Predictions of a model fitted to DFT:

an ML model of a dielectric-dependent hybrid with spin–orbit coupling run on Y₀.₅Bi₀.₅LuO₃–Ba₀.₅Ca₀.₅SnO₃ heterointerface, coherently strained to (001)-oriented NdScO₃ (remark: this method failed a lab check) finished: hole barrier from the first layer into the second = 1.96 eV
ML-r2SCAN+rVV10 run on CdS₄Tm₂ thiospinel, neutral S-site vacancy, S-rich conditions finished: formation energy = 3.84 eV